Surrogate-model predictions

The Co–C complex (Co_i–C_i) in 4H-SiC was studied in ML-HSE06, where its binding energy of the complex for C_i′ + Co_i^× -> (C_i–Co_i)′ (positive = bound) equals 2.49 eV.
Within ML-predicted HSE06, the Na–Lu complex (Na_i–Lu_Ga) in InGaZnO4 [#10] (ordered arrangement of the alloy atoms) is found to have a binding energy of the complex for Lu_Ga^× + Na_i^• -> (Lu_Ga–Na_i)^• (positive = bound) of 0.1 eV.